MgSiN₂ (I4̄2d, No. 122)
functional: ML-r²SCAN
longitudinal piezoelectric e constant maximised over direction: 0.90 C/m²

Mg₂Mn₂AuS₃ (P1, No. 1)
functional: ML-r2SCAN+rVV10 and r2SCAN
longitudinal piezoelectric e constant maximised over direction: 0.51 C/m²

In₂Al₃Sb₅ (I4̄m2, No. 119)
functional: ML-r²SCAN
longitudinal piezoelectric e constant maximised over direction: 0.09 C/m²

Ca2SiAl2O7 (P-421m)
functional: ML-r²SCAN
longitudinal piezoelectric e constant maximised over direction: 0.23 C/m²

BaCaMgSb₂ (Cmc2₁, No. 36)
functional: ML-r2SCAN+rVV10 and r2SCAN
longitudinal piezoelectric e constant maximised over direction: 0.40 C/m²

BaSrCdSb₂ (Cmc2₁, No. 36)
functional: ML-r2SCAN+rVV10 and r2SCAN
longitudinal piezoelectric e constant maximised over direction: 0.76 C/m²

La3LiTiS7 (P63)
functional: ML-r²SCAN
longitudinal piezoelectric e constant maximised over direction: 1.46 C/m²

Al₂HgHClO₄ (P6₃mc, No. 186)
functional: ML-r2SCAN+rVV10 and r2SCAN
longitudinal piezoelectric e constant maximised over direction: 0.40 C/m²